Machine-learning estimates, not calculations

monoclinic HfO2 (P21/c), Sc on Hf's site next to interstitial Cr by ML-hybrid DFT (HSE06) (remark: shallow levels aren't counted) -> (-3/-2) thermodynamic transition level below the conduction band edge 0.01 eV
c-silicon, Na_i–As_Si pair by ML-predicted hybrid DFT (HSE06) (remark: shallow levels aren't counted) -> (0/+2) thermodynamic transition level below the conduction band edge 0.27 eV
ceria (cerium dioxide), Si_Ce–P_O pair by ML-hybrid DFT (HSE06) (remark: shallow levels aren't counted) -> (+3/+5) thermodynamic transition level below the conduction band edge 1.77 eV
alpha-quartz SiO2 (P3221), As on O's site next to F on O's site by ML-predicted hybrid DFT (HSE06) (remark: shallow levels aren't counted) -> (0/+1) thermodynamic transition level below the conduction band edge 5.59 eV
hafnon (hafnium silicate), C_Hf–B_Hf pair by ML-estimated hybrid DFT (HSE06) (remark: shallow levels aren't counted) -> (+2/+3) thermodynamic transition level below the conduction band edge 7.19 eV
monoclinic zirconium dioxide, Mn_i–N_O pair by ML-estimated hybrid DFT (HSE06) (remark: shallow levels aren't counted) -> (0/+1) thermodynamic transition level below the conduction band edge 2.15 eV
cubic BAs (F-43m), Si on B's site next to W on B's site by ML-hybrid DFT (HSE06) (remark: shallow levels aren't counted) -> (+1/+2) thermodynamic transition level below the conduction band edge 0.88 eV
wurtzite gallium nitride, Na_i–C_Ga pair by ML-estimated hybrid DFT (HSE06) (remark: shallow levels aren't counted) -> (0/+2) thermodynamic transition level below the conduction band edge 0.38 eV